Estimates from a network trained on simulations (not simulated directly)

ML-r²SCAN+rVV10 shifted to the HSE06 gap predicts that C4H6Cl2N2OV [P-1] has a direct absorption edge (α = 1 μm⁻¹) of 4.09 eV.
ML-r²SCAN+U shifted to the HSE06 gap predicts that Hg2Ni3TeO8 [P2/c] has a direct absorption edge (α = 1 μm⁻¹) of 2.96 eV.